# Properties predicted by machine learning (not simulated directly)

ML-r²SCAN+rVV10 with HSE06 band edges predicts that orthorhombic GdAlO3 (110) covered by tetragonal TiAl (110) (remark: this method failed a lab check; 4f levels left out) has an n-type Schottky barrier of 2.6 eV.
ML-r²SCAN+rVV10 with HSE06 band edges predicts that tetragonal SnO2 (100) covered by cubic LuRh2 (111) (remark: this method failed a lab check) has an n-type Schottky barrier of -0.5 eV.
ML-r²SCAN+rVV10 with HSE06 band edges gives orthorhombic Cu3PSe4 (110) covered by tetragonal CoPt (001) (remark: this method failed a lab check) an n-type Schottky barrier of 0.6 eV.
ML-r²SCAN+rVV10 with HSE06 band edges predicts that tetragonal ZrO2 (101) covered by cubic LaMg2 (111) (remark: this method failed a lab check) has an n-type Schottky barrier of 0.9 eV.
ML-r²SCAN+rVV10 with HSE06 band edges predicts that orthorhombic KNbO3 (010) covered by cubic Au (100) (remark: this method failed a lab check) has an n-type Schottky barrier of 0.1 eV.
ML-r²SCAN+rVV10 with HSE06 band edges predicts that hexagonal Si3N4 (10-10) covered by tetragonal IrO2 (100) (remark: this method failed a lab check) has an n-type Schottky barrier of 4.5 eV.
ML-r²SCAN+rVV10 with HSE06 band edges predicts that tetragonal Ca3BN3 (100) covered by monoclinic Pt3Si (10-1) (remark: this method failed a lab check) has an n-type Schottky barrier of 1.0 eV.
ML-r²SCAN+rVV10 with HSE06 band edges gives Fd-3m TiW(111) [bcc (111)] on P42/mnm FeGa3(001) (remark: this method failed a lab check) an n-type Schottky barrier of 0.5 eV.
ML-r²SCAN+rVV10 with HSE06 band edges predicts that tetragonal CaO2 (001) covered by cubic Al (110) (remark: this method failed a lab check) has an n-type Schottky barrier of 2.5 eV.
ML-r²SCAN+rVV10 with HSE06 band edges predicts that cubic LaN (100) covered by cubic Pd (110) (remark: this method failed a lab check) has an n-type Schottky barrier of -0.1 eV.
ML-r²SCAN+rVV10 with HSE06 band edges gives I4/mmm ZrAl3(001) on P42/nmc HgI2(001) (remark: this method failed a lab check) an n-type Schottky barrier of 0.1 eV.
ML-r²SCAN+rVV10 with HSE06 band edges predicts that rhombohedral RbNdSe2 (10-11) covered by orthorhombic HfGe2 (021) (remark: this method failed a lab check; 4f levels left out) has an n-type Schottky barrier of 0.9 eV.
ML-r²SCAN+rVV10 with HSE06 band edges gives P6/mmm NbB2(10-11) on Fm-3m MgO(100) (remark: this method failed a lab check) an n-type Schottky barrier of 3.3 eV.
ML-r²SCAN+rVV10 with HSE06 band edges predicts that cubic LiF (100) covered by cubic ScRh3 (110) (remark: this method failed a lab check) has an n-type Schottky barrier of 4.9 eV.
ML-r²SCAN+rVV10 with HSE06 band edges gives tetragonal Cu2CdSnTe4 (101) covered by cubic Pt (110) (remark: this method failed a lab check) an n-type Schottky barrier of 0.2 eV.
ML-r²SCAN+rVV10 with HSE06 band edges gives orthorhombic CaSnO3 (001) covered by tetragonal ZrSiSe (001) (remark: this method failed a lab check) an n-type Schottky barrier of 0.9 eV.
ML-r²SCAN+rVV10 with HSE06 band edges gives cubic K2Te (110) covered by cubic Cs (110) (remark: this method failed a lab check) an n-type Schottky barrier of 0.3 eV.
ML-r²SCAN+rVV10 with HSE06 band edges predicts that Fm-3m YB12(100) on Pa-3 RuS2(100) (remark: this method failed a lab check) has an n-type Schottky barrier of 0.2 eV.
ML-r²SCAN+rVV10 with HSE06 band edges gives orthorhombic AlGaN2 (100) [wurtzite (11-20)] covered by orthorhombic MoGe2 (101) (remark: this method failed a lab check) an n-type Schottky barrier of 1.8 eV.
ML-r²SCAN+rVV10 with HSE06 band edges gives monoclinic HfSe3 (001) covered by orthorhombic IrGe (011) (remark: this method failed a lab check) an n-type Schottky barrier of 0.2 eV.
ML-r²SCAN+rVV10 with HSE06 band edges gives cubic HfO2 (111) covered by hexagonal Nd (0001) (remark: this method failed a lab check; 4f levels left out) an n-type Schottky barrier of 0.9 eV.
ML-r²SCAN+rVV10 with HSE06 band edges gives P-6m2 ZrTe(11-20) on Cmc21 BaMgF4(010) (remark: this method failed a lab check) an n-type Schottky barrier of 1.7 eV.
ML-r²SCAN+rVV10 with HSE06 band edges gives orthorhombic PdF4 (100) covered by orthorhombic VB (010) (remark: this method failed a lab check) an n-type Schottky barrier of 1.0 eV.
ML-r²SCAN+rVV10 with HSE06 band edges gives cubic BeSe (110) covered by cubic TbZn (110) (remark: this method failed a lab check; 4f levels left out) an n-type Schottky barrier of 1.1 eV.